Estimates for ideal, clean interfaces

Compound	Functional	Remark	Work of separation [J m⁻²]
CoAl(110) deposited on VN(001)	ML-r2SCAN+rVV10	this method has passed no lab check, and failed one on pairs that react	1.98
C15 NdMg$_{2}$(100)/Td-WTe$_{2}$(001)	ML-r2SCAN+rVV10	-	1.17
trigonal HfTe$_{2}$(0001)/tetragonal CuGaSe$_{2}$(101)	ML-r2SCAN+rVV10	this method failed a lab check: work of separation	0.23
cubic LaMg$_{2}$(111)/A15 Nb$_{3}$Te(111)	ML-r2SCAN+rVV10	-	2.4
Pm-3m MgPd(110) on Fd-3m MgAl2O4(110)	ML-r2SCAN+rVV10	this method failed a lab check: work of separation	1.42
orthorhombic BaAg$_{2}$(011)/cubic ScNiBi(110)	ML-r2SCAN+rVV10	this method failed a lab check: work of separation	1.44
Fm-3m LiF(100) on P-3m1 SnSe2(0001)	ML-r2SCAN+rVV10	-	0.22
cubic LaRh$_{2}$(111)/rhombohedral La$_{4}$Ti$_{3}$O$_{12}$(01$\bar{1}$2)	ML-r2SCAN+rVV10	this method failed a lab check: work of separation	2.35
P-3m1 BaMg2Bi2(10-11) on Fdd2 Sr3As4(010)	ML-r2SCAN+rVV10	-	0.61
fcc Al(110)/B2 TiTc(111)	ML-r2SCAN+rVV10	-	5.48
kagome CoSn(10$\bar{1}$0)/orthorhombic Ca$_{3}$VN$_{3}$(001)	ML-r2SCAN+rVV10	this method failed a lab check: work of separation	2.03
C15 LuIr$_{2}$(110)/cubic InSb(110)	ML-r2SCAN+rVV10	this method failed a lab check: work of separation	2.6
rhombohedral RbHoSe$_{2}$(10$\bar{1}$1)/trigonal CaMg$_{2}$Sb$_{2}$(0001)	ML-r2SCAN+rVV10	-	0.47
cubic ScAs(100)/cubic SrS(100)	ML-r2SCAN+rVV10	this method failed a lab check: work of separation	0.46
Pm-3m YAg(100) on P63/mmc MoTe2(0001)	ML-r2SCAN+rVV10	this method failed a lab check: work of separation	1.5
I4/mcm CuAl2(110) on C2/m Ni3Sn4(001)	ML-r2SCAN+rVV10	-	2
tetragonal Ta$_{2}$B(101)/tetragonal WB(001)	ML-r2SCAN+rVV10	-	4.91
L12 ScRh$_{3}$(110)/hexagonal WN(10$\bar{1}$2)	ML-r2SCAN+rVV10	-	4.94
rhombohedral LaCuO$_{2}$(01$\bar{1}$2)/hexagonal InN(11$\bar{2}$0)	ML-r2SCAN+rVV10	-	1.03
fcc Pd(110)/perovskite LaRhO$_{3}$(100)	ML-r2SCAN+rVV10	this method failed a lab check: work of separation	2.29
body-centered tetragonal In(101)/cubic SrTiO$_{3}$(100)	ML-r2SCAN+rVV10	this method failed a lab check: work of separation	0.75
orthorhombic ScGe$_{2}$(021)/cubic NbC(100)	ML-r2SCAN+rVV10	-	1.63
Pm-3m ScAl3(110) on I4/mmm WSi2(001)	ML-r2SCAN+rVV10	-	2.91
Pm-3m NdCd(110) on I-4 Ni3P(110)	ML-r2SCAN+rVV10	-	2.72